Estimates, from a fitted model

For each compound: ML-estimated band gap [electron-volts]; ML-estimated rigidity [GPa]; ML-estimated enthalpy of formation [eV/atom]; ML-estimated point of fusion [K]; ML-estimated static dielectric constant
Ni0.01Cu0.99In3Sb2Te2 is 0.52 20.6 -0.23 920 14.7
C7H4S1.8O1.2 is 2.19 5.4 -0.01 501 4.17
Cs6Mn2O5 is 2.27 11.5 -1.6 1026 11.2
Ba2HgSe3 is 1.97 19.3 -1.6 1365 15.4
CdNiO5Y2 (No. 71) is 2.54 64 -2.7 2016 18.4
PtSe3Sn is 1.20 18.0 -0.43 1100 15.0
Li2Ge0.99Zr0.01TeO6 is 4.67 59 -1.9 1325 11.2
Bi3ISe7Y2 is 0.91 19.2 -1.0 1305 43.7
HgO4Sm2 is 3.36 40.1 -2.9 1856 14.9
PrBO3 is 5.76 55 -3.4 1829 14.0
BiEuMo2O9 is 3.06 34.6 -2.3 1365 16.3
Ga2Mo3N12Sr9 is 1.72 42.6 -0.9 1735 16.8
F6NO5 is 4.33 5.2 -0.51 183 3.66
Eu2HfS5 is 1.41 36.3 -2.0 1779 19.1
Cs2SnI4.6Cl1.4 is 1.58 5.0 -1.2 708 7.9
AgAlGeS4 is 3.08 20.2 -0.73 1111 8.2